Machine-learning estimates, not calculations

With ML-estimated HSE06, we obtain for the C_Be-V_Be complex in wurtzite BeO [P63mc] (remark: shallow levels aren't counted) a transition level above valence band (-4/-6) of 9.31 eV. Calculations on Ba on Sn's site next to Si on Sn's site in cassiterite (SnO2) with estimated HSE06 (remark: shallow levels aren't counted) yield a E(0/-1) − E_VBM of 1.27 eV. Calculations on Si replacing Al neighboring a vanadium interstitial in theta-Al2O3 with estimated DFT-HSE06 (remark: shallow levels aren't counted) yield a (3+/2+) defect level above the top of the valence band of 2.82 eV. With ML-HSE06, we obtain for a complex of Mg in place of one B atom and substitutional Ti on the B sublattice in h-BN (remark: shallow levels aren't counted) a transition level above valence band (+1/0) of 1.22 eV. With estimated HSE06, we obtain for interstitial Co next to interstitial Co in wurtzite AlN [P63mc] (remark: shallow levels aren't counted) a transition level above valence band (+2/+1) of 3.8 eV. Calculations on the As_C-S_C pair in 4H-SiC with ML-estimated HSE06 (remark: shallow levels aren't counted) yield a thermodynamic charge transition level (+3/+2) from the valence band of 2.15 eV. With surrogate HSE06, we obtain for the nearest-neighbour pair of the F interstitial and an extra Li atom between lattice sites in wurtzite GaN (remark: shallow levels aren't counted) a +2/0 charge-state transition energy above the VBM of 0.28 eV. With estimated HSE06, we obtain for a nearest-neighbor pair of a N atom at an interstitial site and substitutional Ti on the Zn sublattice in zinc-blende ZnSe (remark: shallow levels aren't counted) a +2/+1 ionization level above the VBM of 0.1 eV. With estimated HSE06, we obtain for a single K atom replacing Zn in the first coordination shell of Ag occupying one Zn site in wurtzite ZnO (remark: shallow levels aren't counted) a ε(0/-1) referenced to the valence band edge of 0.71 eV. With surrogate HSE06, we obtain for P substituting for Si and the Ba_Si substitutional defect on neighbouring sites in α-quartz SiO2 (remark: shallow levels aren't counted) a ε(-1/-3) − E_V of 7.3 eV. With ML-estimated HSE06, we obtain for Al on the C sublattice immediately neighbouring Ag at a site normally held by C in C [Fd-3m] (remark: shallow levels aren't counted) a ε(+1/0) − E_V of 0.98 eV. With surrogate HSE06, we obtain for a complex of As in place of one Si atom and an extra, interstitial N atom in zinc-blende SiGe [F-43m] (an ordered alloy) (remark: shallow levels aren't counted) a +1/0 thermodynamic level (from VBM) of 0.13 eV. Calculations on a complex of substitutional Ag on the Si sublattice and In at a Si site in diamond cubic Si with surrogate HSE06 (remark: shallow levels aren't counted) yield a transition level above valence band (+1/0) of 0.17 eV. With ML-predicted HSE06, we obtain for Ca at a Zr site next to La in place of one Hf atom in HfZrO4 [Pc] (an ordered alloy) (remark: shallow levels aren't counted) a ε(-1/-3) − E_V of 1.47 eV. With surrogate HSE06, we obtain for Ge at a site normally held by In directly beside one K atom in place of a host In atom in zinc-blende InP (remark: shallow levels aren't counted) a ε(+1/0) referenced to the valence band edge of 0.25 eV. Calculations on Ga at a site normally held by Si and Fe on the Si sublattice side by side in zircon, ZrSiO4 with surrogate HSE06 (remark: shallow levels aren't counted) yield a -2/-3 thermodynamic level (from VBM) of 5.35 eV. Calculations on F in place of one O atom next to a Na atom occupying a Ti site in rutile TiO2 [P42/mnm] with estimated HSE06 (remark: shallow levels aren't counted) yield an energy of the 0/-2 transition above the valence band top of 0.83 eV. Calculations on Mg on Hf's site next to Sn on Si's site in HfSiO4 [I41/amd] with ML-estimated HSE06 (remark: shallow levels aren't counted) yield a +1/0 level relative to the VBM of 0.48 eV. Calculations on a complex of lanthanum replacing a hafnium atom and lutetium at a hafnium site in polar orthorhombic HfO2 with ML-predicted HSE06 (remark: shallow levels aren't counted) yield a +1/0 charge-state transition energy above the VBM of 0.65 eV. With ML-HSE06, we obtain for a complex of S substituting for O and a F_i interstitial in bixbyite In2O3 (remark: shallow levels aren't counted) a transition level above valence band (+3/+1) of 1.04 eV. Calculations on Cd on Ga's site next to interstitial Cl in zinc-blende GaAs with ML-predicted HSE06 (remark: shallow levels aren't counted) yield a thermodynamic 0/-1 level above the valence band of 1.03 eV. With ML-HSE06, we obtain for C on O's site next to a vacancy of O in bixbyite Sc2O3 (remark: shallow levels aren't counted) a -1/-2 level relative to the VBM of 5 eV. Calculations on the 1NN complex of Mn on the Ga sublattice with a single Mg atom replacing Ga in monoclinic Ga2O3 with estimated HSE06 (remark: shallow levels aren't counted) yield a position of the 0/-1 level above the VBM of 2.14 eV. With estimated HSE06, we obtain for N on the O sublattice and Mg on the La sublattice side by side in hexagonal La2O3 (remark: shallow levels aren't counted) a transition level above valence band (+3/+1) of 2.05 eV.